Machine-learning estimates, not calculations

When a Sc–Mo defect pair (ScZn–MoZn) in zinc selenide (ZnSe) is calculated with ML-HSE06, the E<sub>bind</sub> ((Mo<sub>Zn</sub>-Sc<sub>Zn</sub>)[0] from Mo<sub>Zn</sub>[-] + Sc<sub>Zn</sub>[+], isolated defects minus complex) is 0.46 eV. We ran ML-HSE06 on S on As's site next to Ti on Ga's site in zinc-blende GaAs (F-43m) and found that its E<sub>bind</sub> (neutral defects, isolated defects minus complex) is 0.3 eV. When a Be–W defect pair (Be<sub>i</sub>–W<sub>Ga</sub>) in gallium nitride (GaN) is calculated with estimated HSE06, the E<sub>bind</sub> (neutral defects, isolated defects minus complex) is 1.16 eV. When the vanadium interstitial next to Si-site Li in β-N<sub>4</sub>Si<sub>3</sub> is calculated with ML-estimated HSE06, the E<sub>bind</sub> (E<sub>F</sub> at midgap, isolated defects minus complex) is 3.44 eV. We ran surrogate HSE06 on an As–As defect pair (AsN–AsN) in aluminum nitride (AlN) and found that its E<sub>bind</sub> (E<sub>F</sub> at midgap, isolated defects minus complex) is 0.03 eV. When a Se–Ba defect pair (SeSi–BaSi) in Si is calculated with ML-predicted HSE06, the E<sub>bind</sub> (neutral defects, isolated defects minus complex) is 2.47 eV. When a Na–S defect pair (Na<sub>i</sub>–S<sub>O</sub>) in baddeleyite-type HfO<sub>2</sub> is calculated with ML-estimated HSE06, the E<sub>bind</sub> ((S<sub>O</sub>-Na<sub>i</sub>)[0] from S<sub>O</sub>[0] + Na<sub>i</sub>[0], isolated defects minus complex) is 0.34 eV. We ran estimated HSE06 on a F–Mg defect pair (F<sub>i</sub>–Mg<sub>Ga</sub>) in indium gallium zinc oxide (InGaZnO<sub>4</sub>) (P2/m, #10) (ordered arrangement of the alloy atoms) and found that its E<sub>bind</sub> ((Mg<sub>Ga</sub>-F<sub>i</sub>)[0] from Mg<sub>Ga</sub>[-] + F<sub>i</sub>[+], isolated defects minus complex) is 0.97 eV. When a Mg–As defect pair (MgSi–AsC) in 4H-CSi is calculated with estimated HSE06, the E<sub>bind</sub> ((As<sub>C</sub>-Mg<sub>Si</sub>)[0] from As<sub>C</sub>[+] + Mg<sub>Si</sub>[-], isolated defects minus complex) is 0.9 eV. We ran ML-HSE06 on a Ge–As defect pair (GeGa–AsO) in β-Ga<sub>2</sub>O<sub>3</sub> (C2/m, #12) and found that its E<sub>bind</sub> (E<sub>F</sub> at the CBM, isolated defects minus complex) is 0.77 eV. We ran estimated HSE06 on a Co–Fe defect pair (Co<sub>i</sub>–Fe<sub>Al</sub>) in alpha-Al<sub>2</sub>O<sub>3</sub> and found that its E<sub>bind</sub> ((Fe<sub>Al</sub>-Co<sub>i</sub>)[2-] from Fe<sub>Al</sub>[-] + Co<sub>i</sub>[-], isolated defects minus complex) is 1.07 eV. We ran ML-predicted HSE06 on the complex formed by Re on the Sn site and a H interstitial in cassiterite (SnO2) and found that its E<sub>bind</sub> ((Re<sub>Sn</sub>-H<sub>i</sub>)[2+] from Re<sub>Sn</sub>[+] + H<sub>i</sub>[+], isolated defects minus complex) is -0.23 eV. When a K–Ge defect pair (K<sub>i</sub>–Ge<sub>C</sub>) in cubic diamond (C) is calculated with ML-HSE06, the E<sub>bind</sub> ((Ge<sub>C</sub>-K<sub>i</sub>)[-] from Ge<sub>C</sub>[0] + K<sub>i</sub>[+] + 2 e⁻, isolated defects minus complex) is -0.1 eV. We ran ML-predicted HSE06 on a Re–B defect pair (ReLa–BLa) in hexagonal La<sub>2</sub>O<sub>3</sub> and found that its E<sub>bind</sub> ((B<sub>La</sub>-Re<sub>La</sub>)[5+] from B<sub>La</sub>[+] + Re<sub>La</sub>[4+], isolated defects minus complex) is 0.29 eV. We ran ML-HSE06 on an In–Br defect pair (InCd–BrTe) in cadmium telluride (CdTe) and found that its E<sub>bind</sub> (E<sub>F</sub> at the CBM, isolated defects minus complex) is 0.06 eV. We ran surrogate HSE06 on a H–Al defect pair (H<sub>i</sub>–Al<sub>Cu</sub>) in copper oxide (Cu<sub>2</sub>O) (Pn-3m, #224) and found that its E<sub>bind</sub> ((Al<sub>Cu</sub>-H<sub>i</sub>)[2+] from Al<sub>Cu</sub>[2+] + H<sub>i</sub>[0], isolated defects minus complex) is -0.1 eV. When Cu on Zr's site next to interstitial Be in monoclinic ZrO2 (P21/c) is calculated with ML-estimated HSE06, the E<sub>bind</sub> (neutral defects, isolated defects minus complex) is 7.6 eV. When a Mo–As defect pair (MoB–AsB) in cubic BN is calculated with ML-estimated HSE06, the E<sub>bind</sub> ((As<sub>B</sub>-Mo<sub>B</sub>)[3+] from As<sub>B</sub>[2+] + Mo<sub>B</sub>[+], isolated defects minus complex) is -1.15 eV. When a Ti–Hf defect pair (Ti<sub>i</sub>–Hf<sub>Ti</sub>) in rutile O<sub>2</sub>Ti is calculated with surrogate HSE06, the E<sub>bind</sub> ((Hf<sub>Ti</sub>-Ti<sub>i</sub>)[2+] from Hf<sub>Ti</sub>[0] + Ti<sub>i</sub>[2+], isolated defects minus complex) is 0.08 eV. We ran surrogate HSE06 on a Zr–Se defect pair (ZrSc–SeO) in bixbyite O<sub>3</sub>Sc<sub>2</sub> and found that its E<sub>bind</sub> ((Se<sub>O</sub>-Zr<sub>Sc</sub>)[-] from Se<sub>O</sub>[0] + Zr<sub>Sc</sub>[-], isolated defects minus complex) is 0.6 eV. We ran estimated HSE06 on a Fe–Sn defect pair (Fe<sub>i</sub>–Sn<sub>B</sub>) in cubic AsB (F-43m, #216) and found that its E<sub>bind</sub> ((Sn<sub>B</sub>-Fe<sub>i</sub>)[0] from Sn<sub>B</sub>[+] + Fe<sub>i</sub>[0] + e⁻, isolated defects minus complex) is 0.09 eV. When a La–C defect pair (LaHf–CHf) in ordered Hf<sub>0.5</sub>Zr<sub>0.5</sub>O<sub>2</sub> (Pc, #7) (ordered arrangement of the alloy atoms) is calculated with ML-estimated HSE06, the E<sub>bind</sub> ((C<sub>Hf</sub>-La<sub>Hf</sub>)[2+] from C<sub>Hf</sub>[2+] + La<sub>Hf</sub>[0], isolated defects minus complex) is 1.26 eV. We ran ML-predicted HSE06 on a Ti–Sb defect pair (TiGa–SbGa) in gallium phosphide (GaP) and found that its E<sub>bind</sub> ((Sb<sub>Ga</sub>-Ti<sub>Ga</sub>)[-] from Sb<sub>Ga</sub>[0] + Ti<sub>Ga</sub>[-], isolated defects minus complex) is 0.23 eV. When interstitial In next to interstitial O in bixbyite In2O3 (Ia-3) is calculated with estimated HSE06, the E<sub>bind</sub> ((In<sub>i</sub>-O<sub>i</sub>)[3+] from In<sub>i</sub>[3+] + O<sub>i</sub>[0], isolated defects minus complex) is 0.53 eV. We ran estimated HSE06 on a Ga–Ca defect pair (GaN–CaSi) in sinoite (N<sub>2</sub>OSi<sub>2</sub>) and found that its E<sub>bind</sub> (E<sub>F</sub> at midgap, isolated defects minus complex) is 1.47 eV. When a Ti–Sr defect pair (TiSn–SrSn) in romarchite (OSn) is calculated with ML-estimated HSE06, the E<sub>bind</sub> (neutral defects, isolated defects minus complex) is 0.03 eV. We ran ML-estimated HSE06 on a F–F defect pair (F<sub>i</sub>–F<sub>i</sub>) in zinc oxide (ZnO) and found that its E<sub>bind</sub> (E<sub>F</sub> at the VBM, isolated defects minus complex) is 1.33 eV. We ran ML-estimated HSE06 on an O–Cd defect pair (OY–CdY) in cubic O<sub>3</sub>Y<sub>2</sub> and found that its E<sub>bind</sub> ((Cd<sub>Y</sub>-O<sub>Y</sub>)[5-] from Cd<sub>Y</sub>[-] + O<sub>Y</sub>[4-], isolated defects minus complex) is -0.53 eV. We ran estimated HSE06 on a Sc–Ba defect pair (ScGe–BaGe) in rutile GeO<sub>2</sub> (P4<sub>2</sub>/mnm, #136) and found that its E<sub>bind</sub> (E<sub>F</sub> at midgap, isolated defects minus complex) is -0.21 eV. We ran estimated HSE06 on interstitial Co next to interstitial Na in diamond-cubic Ge (Fd-3m) and found that its E<sub>bind</sub> (neutral defects, isolated defects minus complex) is 0.03 eV. When a Be–Ag defect pair (Be<sub>i</sub>–Ag<sub>Si</sub>) in α-quartz O<sub>2</sub>Si (P3<sub>2</sub>21, #154) is calculated with ML-HSE06, the E<sub>bind</sub> ((Ag<sub>Si</sub>-Be<sub>i</sub>)[+] from Ag<sub>Si</sub>[-] + Be<sub>i</sub>[2+], isolated defects minus complex) is 3.88 eV. When an O–C defect pair (OS–CS) in zinc-blende SZn (F-43m, #216) is calculated with ML-HSE06, the E<sub>bind</sub> (E<sub>F</sub> at midgap, isolated defects minus complex) is 0.17 eV.